Estimates, from a fitted model

Columns: ML-estimated band-gap energy [eV]; ML-estimated bulk modulus [gigapascals]; ML-estimated room-temperature thermal conductivity [W/(m K)]
Cs3Ta2AsSe11 1.5 16 0.53
La0.99Ce0.01I3 3.3 24 0.69
CaHfO0.17S2.83 2.4 79 1.51
Sr3Sc3Fe5Cl2O14 1.9 110 4.18
FeI2O6 2.3 42 2.30
Ba0.25Sr0.75Rh2P4O14 2.5 68 3.31
Ga5C3N 1.6 140 7.6
PrNbO4 4.5 130 2.75
KSbTe2 0.50 24 0.80
Sr2Sc2O5 5.4 120 2.96
AsBiO9Si3Sr3 3.0 72 1.57
BiAgN0.04O0.96S 1.5 75 0.55
Ca0.44Eu0.56CdGeSe4 2.1 41 0.76
In1.2Cu0.8Se2.8 0.9 42 2.35
WSe0.66S1.34 1.9 58 46.4
Li2GePbSe4 1.7 38 0.93